# Surrogate-model predictions for materials that may not exist (not simulated directly)

With ML-r2SCAN with HSE06's shift, we obtain for amorphous Si67Sr19B14 oxide (remark: a learned potential made the glass; this method failed a lab check) a predicted Tauc band gap of 6.7 eV.
Calculations on amorphous Ge27Sb14Se59 with ML-r2SCAN with HSE06's shift (remark: a learned potential made the glass; this method failed a lab check) yield a predicted Tauc band gap of 1.4 eV.
Calculations on Al0.58Ti0.22Hf0.2Ox glass with ML-r2SCAN with HSE06's shift (remark: a learned potential made the glass; this method failed a lab check) yield a predicted Tauc band gap of 4.4 eV.
Calculations on Se0.42Si0.23Te0.23Ge0.12 glass with ML-r2SCAN with HSE06's shift (remark: a learned potential made the glass; this method failed a lab check) yield a predicted Tauc band gap of 1.4 eV.